At the ML-r2SCAN level, Sr2CaNi3O6 (R3m) shows a static permittivity of 15.5.
At the ML-r2SCAN level, BScN2 (R-3m) shows a static permittivity of 16.1.
At the ML-r2SCAN and r2SCAN+rVV10 level, Cu3Ag4Sb8AuSe16 (I-4m2) shows a static permittivity of 32.6.
At the ML-r2SCAN and r2SCAN+rVV10 level, BeGeSb2 (I-42d) shows a static permittivity of 14.5.
According to ML-r2SCAN, Si4NiP6 (C2/m) has a static permittivity of 14.8.
At the ML-r2SCAN level, Cs2SrNb2CuO6F3 (P21/c) shows a static permittivity of 23.5.
According to ML-r2SCAN and r2SCAN+rVV10, Na2S3 (sodium trisulfide) (Cmc21) has a static permittivity of 8.3.
According to ML-r2SCAN, Ba2Ni3CN2O7 (P2/c) has a static permittivity of 10.8.
According to ML-r2SCAN and r2SCAN+rVV10, NaPbCrCl6 (P-31c) has a static permittivity of 9.6.
At the ML-r2SCANh level, BaIn2Se2O2 (P1) shows a static permittivity of 10.8.
According to ML-r2SCAN, Al7BC4O4 (P-4m2) has a static permittivity of 9.5.
At the ML-r2SCAN+U and HSE06 level, Ca3V14Co9W2O44 (P-1) shows a static permittivity of 26.1.
At the ML-r2SCAN level, SnH2F2 (Im-3m) shows a static permittivity of 24.8.
According to ML-PBE0, LaMg2H4ClO4 (P21/m) has a static permittivity of 10.2.
At the ML-r2SCAN+U+rVV10 and HSE06 level, RbTlCoO3 (P-1) shows a static permittivity of 10.1.
At the ML-PBEsol+U level, CaFeP2O7 (P-1) shows a static permittivity of 9.9.
At the ML-r2SCAN level, SrSb2O6 (strontium metaantimonate) (P-31m) shows a static permittivity of 8.7.
At the ML-r2SCAN+U and HSE06 level, CdMnTeO6 (P3m1) shows a static permittivity of 12.0.
At the ML-r2SCAN and r2SCAN+rVV10 level, Se2ZnAsP (Cmc21) shows a static permittivity of 10.4.
At the ML-r2SCAN level, MgPtMoO6 (Pmm2) shows a static permittivity of 23.1.
According to ML-r2SCAN+U and HSE06, CsFe3[BAs2O8(OLi)2]2·2H2O (C2/m) has a static permittivity of 8.7.
According to ML-r2SCAN, Rb2BeGe2O6 (C2221) has a static permittivity of 7.5.
At the ML-r2SCAN level, Sr2CuZn2P3 (P63/mmc) shows a static permittivity of 16.9.
At the ML-r2SCAN level, KBiS2O8 (P2/c) shows a static permittivity of 14.7.
According to ML-r2SCAN and r2SCAN+rVV10, C7H4O2SZn (C2/c) has a static permittivity of 4.27.
At the ML-HSEsol level, Na2HgSnTe4 (I-42m) shows a static permittivity of 16.3.
According to ML-r2SCAN+U, with HSE06's ε∞, Cu2GaRhO4 (P-3m1) has a static permittivity of 9.2.
According to ML-r2SCAN+U, with HSE06's ε∞, NiTe6O13 (R-3) has a static permittivity of 24.4.
At the ML-r2SCAN level, Zn2SeS (P-4m2) shows a static permittivity of 9.1.
According to ML-r2SCANh, AgAl3As2S2 (P-4m2) has a static permittivity of 8.5.
At the ML-r2SCAN and HSE06 level, Y4Mn2BePt4S13 (Fd-3m) shows a static permittivity of 14.2.
At the ML-r2SCAN and HSE06 level, Ti2Ta2O9 (Pmmn) shows a static permittivity of 34.6.